1. cubic zirconium tungstate (P213): ML-DFT (r2SCAN) electronic part of the relative permittivity at the r²SCAN level 3.46
2. monoclinic K2SCl6 (P21/c): ML-hybrid DFT (HSE06) electronic dielectric constant 3.33